Machine-learning estimates for real and hypothetical materials (not calculations)

melt-quenched amorphous Rh29Ti13Ta6B52 (at.%)
functional: ML-r2SCAN
remark: a learned potential made the glass
energy of formation: -0.36 eV per atom

melt-quenched amorphous Nb14B6Te80 (at.%)
functional: ML-r2SCAN
remark: a learned potential made the glass
energy of formation: -0.07 eV per atom

melt-quenched amorphous Ga6Ge27Se60S7 (at.%)
functional: ML-r2SCAN+rVV10
remark: a learned potential made the glass
energy of formation: -0.25 eV per atom

amorphous Ti41Si33La14Nb12 oxide
functional: ML-r2SCAN+rVV10
remark: a learned potential made the glass
energy of formation: -3.21 eV per atom

amorphous Si86Y14 oxynitride with 45% N
functional: ML-r2SCAN+rVV10
remark: a learned potential made the glass
energy of formation: -2.15 eV per atom

amorphous Ga42Sc28Sn27Al3 oxide
functional: ML-r2SCAN+rVV10
remark: a learned potential made the glass
energy of formation: -2.43 eV per atom

amorphous Si64B21P10Al5 oxide
functional: ML-r2SCAN+rVV10
remark: a learned potential made the glass
energy of formation: -2.82 eV per atom

amorphous Si39Zr36Hf25 oxide
functional: ML-r2SCAN+rVV10
remark: a learned potential made the glass
energy of formation: -3.37 eV per atom

amorphous Nb59Si41 oxynitride with 47% N
functional: ML-r2SCAN+rVV10
remark: a learned potential made the glass
energy of formation: -1.98 eV per atom

amorphous Co53P22Ta12Cr13
functional: ML-r2SCAN
remark: a learned potential made the glass
energy of formation: -0.19 eV per atom

a-Ga52Nb48 (at.%, mass density 2.617 g cm⁻³)
functional: ML-r2SCAN+rVV10
remark: a learned potential made the glass
energy of formation: -0.01 eV per atom

melt-quenched amorphous Si0.53Mg0.47O0.93N0.4
functional: ML-r2SCAN+rVV10
remark: a learned potential made the glass
energy of formation: -2.40 eV per atom

amorphous N61Ni32Pb7 oxide
functional: ML-r2SCAN+rVV10
remark: a learned potential made the glass
energy of formation: -1.24 eV per atom

melt-quenched amorphous Hf0.86Al0.14O0.49N0.96
functional: ML-r2SCAN+rVV10
remark: a learned potential made the glass
energy of formation: -2.33 eV per atom

melt-quenched amorphous Ge27Si40Te33 (at.%)
functional: ML-r2SCAN+rVV10
remark: a learned potential made the glass
energy of formation: 0.12 eV per atom

amorphous Hf57Mg28Sc15 oxide
functional: ML-r2SCAN+rVV10
remark: a learned potential made the glass
energy of formation: -3.57 eV per atom